Formula & Space group & Case & Theory & Remark & Result \\
\hline
Cu2SrO3 & Pmmn & Sr vacancy (V_Sr) diffusion, ion charge: 2, path: the easiest & ML-HSE06 on a learned potential's paths & - & activation energy for migration 2.01 eV \\
Hf4Ni5 & I4/mmm & (100) surface plane & ML-r2SCAN meta-GGA & - & specific surface energy 2.22 J m-2 \\
Pt2CeSe3 & P21/m & - & ML-r2SCAN+rVV10 & - & ωp 1.92 eV \\
W5Hf3 & I4/mcm & W vacancy (V_W) diffusion, path: the easiest & ML-r2SCAN on a learned potential's paths & - & activation energy for migration 2.27 eV \\
TaYMo6 & P4/mmm & - & ML-r2SCAN meta-GGA & - & predicted energy band gap 0.00 eV \\
Ba3In2As4 & Pnnm & (010) surface plane, from the bulk band edges & ML-r2SCAN+rVV10 & - & VBM depth below vacuum 2.64 eV \\
Sc3AuSi2 & P4/mmm & - & ML-r2SCAN meta-GGA & - & compression modulus 101 GPa \\
film of ScAl3 (110) (Pm-3m) on InAs (110) (F-43m) & - & - & ML-r2SCAN+rVV10 with HSE06 band edges & this method failed a lab check & Schottky barrier Φn -0.31 eV \\
TeO2 & P212121 & O-site F (F_O) & ML-r2SCAN with HSE06 band edges & further charges may be stable & (1-/0) acceptor level above the valence band 3.08 eV \\
Pca21 Bi2MoO6(100) on Cmce DyOSe(110) & - & - & ML-r2SCAN+rVV10 & this method failed a lab check & work of separation per unit area 1.08 J m-2 \\
Bi6TiO14 & R32 & - & ML-HSE06 hybrid DFT & - & predicted energy band gap 1.70 eV \\
Zn2P2O7 & C2/c & (001) surface plane, from the bulk band edges & ML-r2SCAN meta-GGA & - & VBM depth below vacuum 8.19 eV \\